These calculated values have been blurred a little, so none is exact

At the approximate DFT-HSE06 level, Ge on Si's site next to a vacancy of O in alpha-quartz SiO2 (P3221) (remark: the host may rearrange around Ge_Si–v_O(-2)) shows a binding energy (positive if they attract) (Fermi level at the conduction band's bottom) of 2.12 eV.

At the approximate DFT-HSE06 level, substitutional In on the Ga site neighboring substitutional Mg on the Ga site in beta-Ga2O3 shows a binding energy (positive if they attract) (between neutral defects) of -0.51 eV.

At the approximate DFT-HSE06 level, substitutional N on the S site neighboring substitutional N on the S site in 2H-WS2 shows a binding energy (positive if they attract) (between neutral defects) of 0.64 eV.

According to approximate DFT-HSE06, Mg on Si's site next to P on Si's site in beta-Si3N4 (P63/m) has a binding energy (positive if they attract) (Mg_Si(0) + P_Si(+1) → Mg_Si–P_Si(+1)) of 0.36 eV.

At the approximate DFT-HSE06 level, substitutional Si on the As site neighboring a vacant B site in c-BAs shows a binding energy (positive if they attract) (Si_As(-1) + v_B(-1) → Si_As–v_B(-2)) of 0.67 eV.

According to approximate DFT-HSE06, C on N's site next to Si on Ga's site in wurtzite GaN (P63mc) has a binding energy (positive if they attract) (C_N(-1) + Si_Ga(+1) → C_N–Si_Ga(0)) of 1.25 eV.

At the approximate DFT-HSE06 level, Al on Ge's site next to Y on Ge's site in α-quartz GeO2 (P3121) (remark: Al_Ge–Y_Ge can rearrange into a lower defect; Y_Ge can rearrange into a lower defect) shows a binding energy (positive if they attract) (between neutral defects) of 1.93 eV.

According to approximate DFT-HSE06, Mg on Zn's site next to a vacancy of Zn in InGaZnO4 (P2/m) (an ordered alloy) has a binding energy (positive if they attract) (Fermi level at mid-gap) of 0.28 eV.

According to approximate DFT-HSE06, substitutional Cl on the C site neighboring substitutional P on the Si site in 4H-SiC has a binding energy (positive if they attract) (Cl_C(-1) + P_Si(+1) + e⁻ → Cl_C–P_Si(-1)) of 1.64 eV.

At the approximate DFT-HSE06 level, Ti on Hf's site next to interstitial H in HfZrO4 (Pc) (an ordered alloy) shows a binding energy (positive if they attract) (between neutral defects) of 2.1 eV.

At the approximate DFT-HSE06 level, Sb on a lattice site neighboring a H interstitial defect in diamond-cubic Ge shows a binding energy (positive if they attract) (Sb_Ge(+1) + H_i(-1) → Sb_Ge–H_i(0)) of 0.93 eV.

According to approximate DFT-HSE06, substitutional Hf on the Al site neighboring substitutional Zr on the Al site in α-Al2O3 has a binding energy (positive if they attract) (Hf_Al(0) + Zr_Al(0) → Hf_Al–Zr_Al(0)) of 1.82 eV.

According to approximate DFT-HSE06, substitutional Si on the Al site neighboring a vacant Al site in 2H-AlN (remark: v_Al can rearrange into a lower defect) has a binding energy (positive if they attract) (Si_Al(+1) + v_Al(+1) → Si_Al–v_Al(+2)) of 0.01 eV.

At the approximate DFT-HSE06 level, Ca on Y's site next to Hf on Y's site in cubic Y2O3 (Ia-3) shows a binding energy (positive if they attract) (Ca_Y(0) + Hf_Y(+1) → Ca_Y–Hf_Y(+1)) of 0.34 eV.

At the approximate DFT-HSE06 level, substitutional N on the As site neighboring substitutional S on the As site in zinc-blende GaAs shows a binding energy (positive if they attract) (Fermi level at the valence band's top) of 0.04 eV.

At the approximate DFT-HSE06 level, substitutional F on the O site neighboring substitutional F on the O site in rutile SnO2 (P42/mnm) shows a binding energy (positive if they attract) (F_O(+1) + F_O(+1) → F_O–F_O(+2)) of -0.24 eV.

According to approximate DFT-HSE06, substitutional F on the O site neighboring substitutional N on the O site in zincite (ZnO) has a binding energy (positive if they attract) (between neutral defects) of 2.21 eV.

At the approximate DFT-HSE06 level, substitutional Al on the In site neighboring substitutional Al on the In site in bixbyite In2O3 shows a binding energy (positive if they attract) (between neutral defects) of -0.63 eV.

At the approximate DFT-HSE06 level, substitutional C on the O site neighboring a F interstitial defect in monoclinic HfO2 (remark: C_O–F_i(+4) can rearrange into a lower defect; C_O–F_i can rearrange into a lower defect; F_i can rearrange into a lower defect) shows a binding energy (positive if they attract) (C_O(+5) + F_i(-1) → C_O–F_i(+4)) of 2.94 eV.

According to approximate DFT-HSE06, a gallium–phosphorus divacancy in zinc-blende GaP (remark: v_Ga can rearrange into a lower defect; v_P can rearrange into a lower defect) has a binding energy (positive if they attract) (v_Ga(-3) + v_P(+1) → v_Ga–v_P(-2)) of 2.11 eV.

At the approximate DFT-HSE06 level, substitutional Mg on the Zr site neighboring substitutional Ta on the Zr site in baddeleyite (ZrO2) (remark: the host may rearrange around Mg_Zr–Ta_Zr(+2); the host may rearrange around Mg_Zr(+1)) shows a binding energy (positive if they attract) (Mg_Zr(+1) + Ta_Zr(+1) → Mg_Zr–Ta_Zr(+2)) of 0.45 eV.

At the approximate DFT-HSE06 level, substitutional Zr on the Sc site neighboring a H interstitial defect in cubic Sc2O3 (Ia-3) shows a binding energy (positive if they attract) (Fermi level at the conduction band's bottom) of -0.15 eV.

At the approximate DFT-HSE06 level, substitutional Li on the Mg site neighboring a H interstitial defect in rock-salt MgO shows a binding energy (positive if they attract) (between neutral defects) of 5.95 eV.

At the approximate DFT-HSE06 level, substitutional Al on the B site neighboring substitutional C on the B site in h-BN (P63/mmc) shows a binding energy (positive if they attract) (Al_B(0) + C_B(0) → Al_B–C_B(0)) of -0.1 eV.